A fitted model's guesses for known or invented materials (not calculations):

[ML-r2SCAN+U] RaFe2F8 (C2): elastic constant C33 = 103 GPa
[ML-r2SCAN meta-GGA] Cu2 Mg2 Rh1 Y3 Zn1 (Amm2, #38): elastic constant C33 = 105 GPa
[ML-r2SCAN meta-GGA] intermetallic Nb4Co5Rh (P4/mmm, #123): elastic constant C33 = 284 GPa
[ML-r2SCAN meta-GGA] MgAl4SiP6 (P21): elastic constant C33 = 152 GPa
[ML-r2SCAN meta-GGA] B9 C1 Co6 V6 (Fmm2, #42): elastic constant C33 = 541 GPa
[ML-r2SCAN meta-GGA] tantalum manganese nickel germanide (Ta6MnNiGe2) (C2/m, #12): elastic constant C33 = 328 GPa
[ML-r2SCAN meta-GGA] Mn2Cu3Ni10Pt9 (C2): elastic constant C33 = 304 GPa
[ML-r2SCAN+U+rVV10] calcium rhodium bromide (CaRhBr3) (C2/c, #15): elastic constant C33 = 46 GPa
[ML-r2SCAN meta-GGA] zirconium nickel copper silicide (Zr2NiCu3Si4) (P-4m2, #115): elastic constant C33 = 245 GPa
[ML-r2SCAN meta-GGA] CuCo4Ge6 (I-42m): elastic constant C33 = 298 GPa
[ML-r2SCAN meta-GGA] Al3 La1 Pt1 Sn4 Sr1 (P-4m2, #115): elastic constant C33 = 99 GPa
[ML-r2SCAN+rVV10] indium gallium antimonide (InGaSb2) (P-4m2, #115): elastic constant C33 = 78 GPa
[ML-r2SCAN meta-GGA] Sr4CuSn8 (Pmm2): elastic constant C33 = 63 GPa
[ML-r2SCAN meta-GGA] intermetallic Zr3Rh2Ir (P4/mmm, #123): elastic constant C33 = 224 GPa
[ML-r2SCAN meta-GGA] yttrium niobium carbide (YNb2C3) (C2/m, #12): elastic constant C33 = 467 GPa
[ML-r2SCAN meta-GGA] B1 Be4 Mn1 Si2 Y2 (C2/m, #12): elastic constant C33 = 211 GPa